Neural-network predictions

At the ML-DFT (r2SCAN) level, Li<sub>2</sub>La<sub>3</sub>As in R-3m, No. 166 shows a shear modulus of 13.8 GPa.
At the ML-DFT (r2SCAN) level, RbSr<sub>2</sub>As<sub>3</sub>O<sub>10</sub> in P4/mbm, No. 127 shows an electronic permittivity by r2SCAN of 2.89.
According to ML-DFT (r2SCAN), the (321) surface of Sc3MgRu4 in Im-3m has a work function of 3.71 eV.
According to ML-r²SCAN+U, Mg<sub>6</sub>ZnCrO<sub>8</sub> in P4/mmm, No. 123 (remark: without LO-TO splitting) has a highest zone-center phonon of 613 cm-1.